Calculated results with some random noise added

4H-SiC, B–Be complex (B(C)–Be(Si)) / approximate HSE (remark: B_C–Be_Si can rearrange into a lower defect) / binding energy of the complex (energy cost of separating the pair) for neutral pair from neutral constituents: 2.02 eV
alpha-Al2O3, Al-site Sn / approximate HSE / (1+/1-) defect level above the top of the valence band: 5.87 eV
monoclinic ZrO2 (P21/c), Ta on Zr's site next to interstitial O / approximate HSE / binding energy of the complex (energy cost of separating the pair) for neutral pair from neutral constituents: 2 eV
monoclinic HfO2 (P21/c), Ti on Hf's site next to interstitial F / approximate HSE (remark: Ti_Hf–F_i can rearrange into a lower defect; F_i can rearrange into a lower defect) / binding energy of the complex (energy cost of separating the pair) for Ti(Hf)²⁻ + F(i)¹⁻ ⇌ (Ti(Hf)–F(i))³⁻: -0.82 eV
β-Ga2O3 (C2/m), Cl–Hf complex (Cl(O)–Hf(Ga)) / approximate HSE (remark: the host may rearrange around Cl_O–Hf_Ga(0); at or just beyond a band edge in HSE06) / (2+/0) defect level below the bottom of the conduction band: -0.19 eV